Q: What does ML-r2SCAN give for Sr3(PTe4)(PO4) in P-1?
A: The electron Frohlich coupling is 1.84.

Q: What does ML-r2SCAN give for Co₈Fe₃Zn₄MnZr₁₀ in #139?
A: The absorption of a small sphere in water (700 to 1350 nm) is 4.42 μm²/μm³.

Task: estimate the ML-r2SCAN result for AlZnZr₆ in #139.
Answer: reflectance (633 nm) 58.7 %

Q: What does ML-r2SCAN give for TiRb₂Si₃O₉ in #176?
A: The hole mass (along c) is 1.58 m_e.

Task: estimate the ML-r2SCAN result for Rb2ScAlV4O14 in P-1.
Answer: gap slope with pressure 23 meV/GPa

Q: What does ML-r2SCAN give for SmAlZnTc6Ru2 in Pnma (remark: 4f moments left out)?
A: The size of the spin polarisation at Fermi level is 1.5 %.

Task: estimate the ML-r2SCAN+rVV10 result for PtOF₂ in #71.
Answer: elastic constant (C11) 229 GPa

Q: What does ML-r2SCAN+rVV10 give for a neutral S vacancy (VS) in KMgInP₂PtS₅ in #160 (S-rich regime)?
A: The change of net moment is 0.00 μB.

Q: What does ML-r2SCAN give for ZrO₄S in #46?
A: The estimated gap slope with log volume is -0.83 eV.

Q: What does ML-r2SCAN+rVV10 give for RbSbH₂Cl₈ in #12?
A: The cohesive energy with spin-orbit coupling is 2.62 eV/atom.

Q: What does ML-r2SCAN give for Co4NiPt in Cmcm?
A: The spin polarisation at Fermi level is -65 %.

Task: estimate the ML-r2SCAN result for Ba4Ga2Si5 in P2/m.
Answer: plasmonic quality −ε1/ε2 at 633 nm 0.01

Task: estimate the ML-r2SCAN shifted to the HSE06 gap with spin–orbit coupling result for Ca₄Rb₂CsH₂Cl₁₁ in #46.
Answer: refractive index at 589 nm (along c) 1.66

Task: estimate the ML-r2SCAN result for Ga₂Mn₆ScGe₄ in #187.
Answer: permittivity at 633 nm (ε2) 21.5

Task: estimate the ML-r2SCAN shifted to the HSE06 gap result for Sb2N2S3F12 in C2.
Answer: refractive index at 589 nm 1.71

Task: estimate the ML-r2SCAN result for CaZnIn3 in I4mm.
Answer: unscreened plasma energy of free electrons 4.77 eV